Estimated by a model fitted to DFT

formula  space group  system  method  remark  transition level above valence band (-2/-4) [eV]
monoclinic HfO2  P21/c  Ca at a Hf site beside C substituting for Hf  ML-predicted HSE06  shallow levels aren't counted  4.68